Learned estimates of DFT results for real and hypothetical materials.

ML-r2SCAN meta-GGA predicts that the (010) surface of PtRh2Te2 (Ibam) has a work function of 4.6 eV.

ML-r2SCAN+rVV10 gives TaC(100) grown on Nb(110) (remark: this method failed a lab check) a work of separation of 3.7 J/m².

ML-r2SCAN+rVV10 predicts that OsSb₂(110) grown on Ba₂ZnO₃(010) (remark: this method failed a lab check) has a work of separation of 0.5 J/m².

ML-HSE06+SOC gives the InₓGa₁₋ₓAs (x = 0.375)/Al₀.₃₇₅Ga₀.₆₂₅As₀.₉₃₇₅Sb₀.₀₆₂₅ heterojunction, (001) orientation, at the in-plane lattice constant of AlAs₀.₈₇₅Sb₀.₁₂₅ (remark: this method failed a lab check) an electron barrier from the first layer into the second of 0.6 eV.